AgLa4O12Pd3 (Amm2) / ML-DFT (r2SCAN) / predicted E_gap: 0.00 eV
Ca2IrPtZn6 (Fm-3m) / ML-DFT (r2SCAN) / predicted E_gap: 0.00 eV
AlB2Ni4PtSc2 (Cm) / ML-DFT (r2SCAN) / predicted E_gap: 0.00 eV
CuGa12Sr2 (P4/mmm) / ML-DFT (r2SCAN) / predicted E_gap: 0.00 eV
GaLiSc4Te4 (P21) / ML-DFT (r2SCAN) / predicted E_gap: 0.00 eV
Ag4Ba2In13 (Cmc21) / ML-DFT (r2SCAN) / predicted E_gap: 0.00 eV
Bi2NaSb2Tb2 (Pm) / ML-r2SCAN+rVV10 (remark: 4f levels left out) / predicted E_gap: 0.00 eV
La12PtRh6Ru8Zn6 (P321) / ML-DFT (r2SCAN) / predicted E_gap: 0.00 eV